The room-temperature ML-estimated melting point of Tm2Zr2O7 comes to 2488 K.
For comparison, Sn2Se has an ML-estimated melting temperature of 770 K.
Summary
Ge3Sb2SeO
ML-estimated melting point: 800 K
"ZnTi2","ML-estimated melting point","1700 K"